{"compound": "film of antifluorite Na2O(110) on cubic Si(110)", "method": "ML-r2SCAN+rVV10 with HSE06 band edges", "VBO (Na2O relative to Si) [eV]": -3.3}
{"compound": "Ca2SiO4", "space_group": "No. 139", "system": "hydrogen interstitial (H_i), defect formation energy minimized over growth conditions", "method": "ML-r2SCAN with HSE06 band edges", "remark": "further charges may be stable", "formation energy with the Fermi level at midgap [eV]": 2.1}
{"compound": "monolayer MoSSe (S side down) on TiSe2", "method": "ML-r2SCAN+rVV10", "Wad (unrelaxed) [J/m²]": 0.3}
{"compound": "Na2Sr3Mg3Fe2P6O24", "space_group": "Fdd2", "method": "ML-r2SCAN+rVV10", "estimated Eg [eV]": 1.5}
{"compound": "Cs2CaGeO4", "space_group": "No. 82", "method": "ML-PBE0", "ion-clamped dielectric constant": 2.8}
{"compound": "junction between Cd0.125Zn0.875O and Mg0.25Cd0.0625Zn0.6875O, coherently strained to (0001)-oriented GaN", "method": "ML-HSE06 + spin-orbit coupling", "remark": "this method failed a lab check", "VBO (Cd0.125Zn0.875O relative to Mg0.25Cd0.0625Zn0.6875O) [eV]": 0.2}
{"compound": "Be6SiC4", "space_group": "No. 115", "system": "phosphorus dopant on a carbon site (PC), defect formation energy minimized over growth conditions", "method": "ML-r2SCAN with HSE06 band edges", "remark": "further charges may be stable", "formation energy with the Fermi level at midgap [eV]": 2.3}
{"compound": "Ni2GeSb", "space_group": "No. 43", "method": "ML-r2SCAN", "electrical resistivity at 300 K [μΩ·cm]": 20}
{"compound": "(11-24) Li6MgAl3Bi9Te22 surface", "space_group": "No. 194", "method": "ML-r2SCAN+rVV10", "surface formation energy [J/m²]": 0.4}
{"compound": "amorphous SiO2/HfO2 interface with 10.9×10¹⁴ scandium atoms per cm² added as an oxide layer", "method": "ML-r2SCAN", "remark": "a learned potential made the glass; this method failed a lab check; the HfO2 is largely crystalline", "threshold voltage shift [V]": -0.12}
{"compound": "Mn2FeNiB4", "space_group": "No. 4", "method": "ML-r2SCAN", "electrical resistivity at 300 K [μΩ·cm]": 46}
{"compound": "(210) Ca3Cr3Ga4Pb2Au6 surface", "space_group": "No. 62", "method": "ML-r2SCAN", "work function [eV]": 3.8}
{"compound": "BaPtGa2Sn", "space_group": "No. 44", "method": "ML-r2SCAN", "ħω_p [eV]": 4.6}
{"compound": "TiSe2/1L-BiOCl contact", "method": "ML-r2SCAN+rVV10 with HSE06 band edges", "remark": "this method failed a lab check", "Schottky barrier to the conduction band [eV]": 0.8}
{"compound": "Ir(100)/1L-HfS2 contact", "method": "ML-r2SCAN+rVV10", "Wad (unrelaxed) [J/m²]": 2.0}
{"compound": "Mn3SO8", "space_group": "P1", "method": "ML-r2SCAN+U", "hole mass [m_e]": 5}